Machine-learning estimates for known or invented materials:

## ScOI (space group Pmmn)
ML-r²SCAN and r²SCAN+rVV10 results
low-frequency dielectric constant: 10.9